compound; theory; remark; result
aluminum arsenide/In₀.₀₆₂₅Al₀.₃₁₂₅Ga₀.₆₂₅As₀.₈₇₅P₀.₁₂₅ heterojunction, coherently strained to (001)-oriented GaAs; ML-HSE06+SOC; this method failed a lab check; valence band offset (AlAs relative to In₀.₀₆₂₅Al₀.₃₁₂₅Ga₀.₆₂₅As₀.₈₇₅P₀.₁₂₅) -0.37 eV
In₀.₃₁₂₅Ga₀.₆₈₇₅As₀.₃₁₂₅Sb₀.₆₈₇₅/InAs₀.₈₁₂₅P₀.₁₈₇₅ heterojunction, coherently strained to (001)-oriented InP; ML-HSE06+SOC; this method failed a lab check; valence band offset (In₀.₃₁₂₅Ga₀.₆₈₇₅As₀.₃₁₂₅Sb₀.₆₈₇₅ relative to InAs₀.₈₁₂₅P₀.₁₈₇₅) 0.66 eV